Estimates for ideal, clean interfaces

{"formula": "hexagonal Sr3GaN3(0001) on hexagonal ZnS(0001)A", "xc": "ML-r²SCAN+rVV10", "W_sep [J m-2]": 1.04}
{"formula": "R3m NiS(11-20) on Pm-3m Sc3InN(111)", "xc": "ML-r²SCAN+rVV10", "W_sep [J m-2]": 3.58}
{"formula": "Au(111) in contact with TiAl-ended Ti3AlN(001)", "xc": "ML-r²SCAN+rVV10", "remark": "this method has passed no lab check, and failed one on pairs that react", "W_sep [J m-2]": 2.97}
{"formula": "tetragonal Ca4Sb2O(001) on tetragonal MgSb2O6(100)", "xc": "ML-r²SCAN+rVV10", "W_sep [J m-2]": 1.2}
{"formula": "hexagonal Os(0001) on trigonal Ta2C(01-11)", "xc": "ML-r²SCAN+rVV10", "W_sep [J m-2]": 4.88}
{"formula": "orthorhombic Cu3Ge(100) on orthorhombic Na2PtO2(001)", "xc": "ML-r²SCAN+rVV10", "remark": "this method failed a lab check: work of separation", "W_sep [J m-2]": 0.67}
{"formula": "orthorhombic NiFe2O4(100) [spinel (110)] on cubic RbGeI3(110)", "xc": "ML-r²SCAN+rVV10", "W_sep [J m-2]": 0.6}
{"formula": "cubic LuIr2(110) on hexagonal WB2(0001)", "xc": "ML-r²SCAN+rVV10", "W_sep [J m-2]": 5.43}